Estimates, from a fitted model

For each compound: ML-estimated band gap energy [eV]; ML-estimated elastic modulus E [GPa]
Bi1 S2 Sb1 Te1: 0.42 47.2
K4 Pb3 S1 Se8 Zr2: 1.5 40.9
F8 Pb3 Rb2: 5.0 37.1
BaSiS2: 3.0 46.7
strontium nitride: 1.0 69
Na1.3Zn2Ag0.7Se3: 2.2 42.7
Zn0.7Mn0.3Te: 2.1 50.1
Co0.01Mn0.99CO3: 5.0 117